Rough figures, taken from calculations and perturbed at random.

Approximate r²SCAN upper bound on the migration barrier (in all three dimensions) for Cr hopping between interstitial positions in alumina (Al2O3) (R-3c, corundum, charge state +3, unpaired electrons: 3) (remark: 1 of the search's elastic bands or relaxations gave no result, which could hide a lower path): 4.1 eV.
For the shift of the band offsets (Al0.25Ga0.75N less GaN) for the Al0.25Ga0.75N/GaN(0001) heterojunction with an interfacial Sb_N defect (2.85×10¹⁴ atoms/cm²), the approximate HSE value is about -0.17 eV.
At the approximate r²SCAN level, the migration barrier (along [0 0 1]) for Mo hopping between interstitial positions in gallium oxide (Ga2O3) (C2/m, β-phase, charge state +4, unpaired electrons: 2) (remark: r2SCAN's barrier changed by +0.31 eV from the smaller supercell to the larger, so it may not be converged in the cell's size; In r2SCAN a form with the displaced host atom further from the guest, or the host further rearranged, lies up to 0.3 eV below the lowest compact form) is about 1.43 eV.
Result for a pair made of B incorporated on the C sublattice and a Si vacancy defect in 4H-silicon carbide (remark: B_C–v_Si(0) can rearrange into a lower defect; B_C–v_Si can rearrange into a lower defect; v_Si can rearrange into a lower defect), approximate HSE level, binding energy (positive if they attract) (between neutral defects): about 1.40 eV.
If approximate HSE is used for Si vacancy in α-quartz SiO2 (P3221) (remark: the host may rearrange around v_Si(-2); v_Si(-3) may not be converged), the resulting transition level above valence band (-2/-3) is about 5.40 eV.
The short answer is that the approximate HSE transition level below conduction band (+1/0) for a pair made of a substitutional B impurity and a substitutional Zn impurity in silicon-I (remark: at or just beyond a band edge in HSE06) is about 1.6 eV.
Q: What is the approximate r²SCAN top of the highest hop in which the guest moves for Cd migration by the vacancy mechanism in ZnO (P63mc, wurtzite, on Zn's site, paired with a vacancy of Zn, charge -2)? A: about 0.25 eV.
The approximate HSE value of the metastable transition level below conduction band (+4/+3) for C on N's site next to Ti on Al's site in wurtzite AlN (P63mc) (remark: C_N–Ti_Al(+4) may not be converged) is about 5.5 eV.
Applied to In0.0625Ga0.9375P/AlP on AlP(001), approximate HSE06+SOC gives the hole barrier from the first layer into the second as 0.4 eV.
The energy relative to the main interface site (in place of Ga, in the first atomic layer of Al0.5Ga0.5As) obtained with approximate HSE for Sn in place of Al or Ga at the interface of Al0.5Ga0.5As on GaAs(001) (1.56×10¹⁴ per cm²) is about -0.06 eV.
For Si on Hf's site next to Y on Hf's site in HfSiO4 (I41/amd), the transition level above valence band (-1/-2) at the approximate PBE0 level of theory is about 6.13 eV.
Evaluating the shift of the electron barrier for substitutional In on Si site 4 of plane 3, with 4 Si nearest neighbors, in sample 14 of an amorphous Ti0.50Si0.50 contact to Si with approximate r2SCAN (VASP, relaxed) gives about 0.08 eV.
The approximate HSE number for the migration barrier (within the (0 0 1) plane) of Ar hopping between interstitial positions in lanthanum oxide (La2O3) (P-3m1, hexagonal, charge state 0) is 0.6 eV.
For reference, the approximate r2SCAN (Ansatz, relaxing) segregation energy per defect for a Σ27(115) grain boundary in Cu, second form, with C in hole 1 and S for its roomy atom and its tight atom taken out is about -0.38 eV.
The predicted free energy of segregation to grain boundaries for Na-doped hcp-Co at 600 K, using approximate r²SCAN, is -0.74 eV.
